hexagonal Sc4Bi6Sb7As3 (P6_3/mmc, hexagonal), neutral Bi monovacancy, Bi-rich by ML-r2SCAN+rVV10 => defect formation energy 0.59 eV
Nb14Po5 (Pnma), neutral Po vacancy, Po-rich by ML-r2SCAN => defect formation energy 2.37 eV